Surrogate-model predictions

| Compound | Functional | Ideal work of separation (W_sep) [J/m^2] |
|---|---|---|
| Cmcm VB(111)/Fm-3m Ir(110) | surrogate r2SCAN+rVV10 | 5.27 |
| Pnma SrY2O4(100) on R-3m NaLuS2(0001) | surrogate r2SCAN+rVV10 | 0.85 |